# Properties predicted by machine learning for real and hypothetical materials (not first-principles results)

When amorphous Ge₂₈S₁₆Si₅₀Te₆ is calculated with ML-r2SCAN with HSE06's shift (remark: a learned potential made the glass; this method failed a lab check), the estimated Tauc gap is 1.0 eV.

When amorphous Sb₁₂Se₁₅Si₁₄Te₅₉ is calculated with ML-r2SCAN with HSE06's shift (remark: a learned potential made the glass; this method failed a lab check), the estimated Tauc gap is 0.9 eV.